Approximate values from a learned model for known or invented materials:

When LiBr(110) (Fm-3m)/Co<sub>2</sub>B(110) (I4/mcm) is calculated with ML-r2SCAN+rVV10 (remark: this method failed a lab check), the work of separation is 1.08 J/m². When PtSe<sub>2</sub>(0001) (P-3m1)/SrCu<sub>2</sub>O<sub>2</sub>(100) (I4<sub>1</sub>/amd) is calculated with ML-r2SCAN+rVV10 (remark: this method failed a lab check), the work of separation is 0.65 J/m². We ran ML-r2SCAN+rVV10 on CuGaSe<sub>2</sub>(101) (I-42d)/Cu<sub>2</sub>O(110) (Pn-3m), lattice match 2 (remark: this method failed a lab check) and found that its work of separation is 1.03 J/m². We ran ML-r2SCAN+rVV10 on I41/a SrWO4(101) on Ccce AuSn4(010) (remark: this method failed a lab check) and found that its work of separation is 0.47 J/m². When SrIn<sub>2</sub>P<sub>2</sub>(0001) (P6<sub>3</sub>/mmc)/Si(100) (Fd-3m) is calculated with ML-r2SCAN+rVV10 (remark: this method failed a lab check), the work of separation is 2.17 J/m². We ran ML-r2SCAN+rVV10 on LaAsTe(001) (Pnma)/ThN(100) (Fm-3m) (remark: this method failed a lab check) and found that its work of separation is 1.42 J/m². We ran ML-r2SCAN+rVV10 on Ag(111) (Fm-3m)/TiAlN<sub>2</sub>(001) (P4/mmm) [rock salt (100)] (remark: this method failed a lab check) and found that its work of separation is 1.71 J/m². When NdMg<sub>2</sub>(111) (Fd-3m)/Po(110) (Pm-3m) is calculated with ML-r2SCAN+rVV10 (remark: this method failed a lab check), the work of separation is 2.26 J/m². When P-3m1 La2O2S(0001) on I-42d SiO2(101) is calculated with ML-r2SCAN+rVV10 (remark: this method failed a lab check), the work of separation is 2.30 J/m². We ran ML-r2SCAN+rVV10 on I4/mcm Ba3TiS5(001) on P-6m2 WC(11-20) (remark: this method failed a lab check) and found that its work of separation is 1.52 J/m². When Fd-3m TiW(100) [bcc (100)] on P4/nmm SrHCl(001) is calculated with ML-r2SCAN+rVV10 (remark: this method failed a lab check), the work of separation is 0.60 J/m². When Si<sub>3</sub>N<sub>4</sub>(10-10) (P31c)/SrBi<sub>2</sub>O<sub>4</sub>(100) (C2/m) is calculated with ML-r2SCAN+rVV10 (remark: this method failed a lab check), the work of separation is 1.67 J/m².